Approximate values from a learned model for possibly hypothetical materials

Q: What does ML-r²SCAN give for Si in dilute solid solution in Sn (I4_1/amd)?
A: The enthalpy of solution from the pure element is 0.95 eV.